Estimates, from a fitted model

Columns: ML-estimated Debye temperature [K]; ML-estimated enthalpy of formation from the elements [eV/atom]; ML-estimated bulk modulus [GPa]
Mn2.66Rh5B1.8Si0.2: 363 -0.45 220
strontium gadolinium nickel oxide (SrGd2NiO5): 366 -3.0 140
erbium lead carbide (Er3PbC): 282 -0.69 90
P63/mmc Os0.14Ru0.86: 530 -0.02 340
NiRu5I5Br4H4Cl: 150 -0.32 22
aluminum zinc phosphide (AlZnP2): 440 -0.57 80
InBiPd: 170 -0.39 80
TbGe10Si2: 328 -0.13 76